Output of a DFT surrogate for known or invented materials

ML-r2SCAN+rVV10 gives a (130) slab of PbLaCuTe3 (space group Cmcm) a tensile surface stress averaged over directions of 0.40 N/m. ML-r²SCAN gives a (110) slab of ScNbFeIr (space group F-43m) a tensile surface stress averaged over directions of 2.55 N/m. ML-r²SCAN predicts that a (021) slab of Cs8Sc5Si2Te3 (space group Cm) has a tensile surface stress averaged over directions of 0.17 N/m. ML-r²SCAN predicts that a (112) slab of Rh2NbGa (space group I4/mmm) has a tensile surface stress averaged over directions of 3.20 N/m. ML-r²SCAN predicts that the (100) surface of SrPuN (space group P4/nmm) has a tensile surface stress averaged over directions of 0.66 N/m. ML-r²SCAN predicts that a (021) slab of Hf2Mn5B4 (space group Fmmm) has a tensile surface stress averaged over directions of 0.91 N/m. ML-r²SCAN gives the (211) surface of BaS (space group Pm-3m) a tensile surface stress averaged over directions of 0.81 N/m. ML-r²SCAN predicts that a (001) slab of ScGaHfO5 (space group Cmc21) has a tensile surface stress averaged over directions of 0.63 N/m. ML-r²SCAN gives a (10-14) slab of CdZrN2 (space group R-3m) a tensile surface stress averaged over directions of 2.26 N/m. ML-r2SCAN+rVV10 predicts that a (010) slab of BaGa2P2Pb2Se10 (space group Cm) has a tensile surface stress averaged over directions of 0.20 N/m. ML-r²SCAN gives the (11-1) surface of NaCrHfS4 (space group P2/m) a tensile surface stress averaged over directions of 0.35 N/m. ML-r2SCAN+rVV10 predicts that the (11-1) surface of RbBa2RaYTe7 (space group C2/c) has a tensile surface stress averaged over directions of 0.23 N/m. ML-r²SCAN predicts that the (100) surface of Zr2HfAg (space group P4/mmm) has a tensile surface stress averaged over directions of 1.85 N/m. ML-r²SCAN predicts that a (110) slab of NaAu (sodium auride) (space group Fd-3m) has a tensile surface stress averaged over directions of 0.18 N/m. ML-r²SCAN gives a (001) slab of RuNi2 (space group I4/mmm) a tensile surface stress averaged over directions of 2.13 N/m. ML-r²SCAN gives a (010) slab of CdGa3SiP5 (space group C2221) a tensile surface stress averaged over directions of 0.50 N/m.